{"compound": "monoclinic Hg2Sn2Mn3F16", "space_group": "C2/c", "method": "ML-r²SCAN+U", "electron effective mass m* [m_0]": 0.7}
{"compound": "Ni2ScO3F", "space_group": "I4mm", "method": "ML-DFT (r2SCAN)", "ion-clamped dielectric constant": 4.5}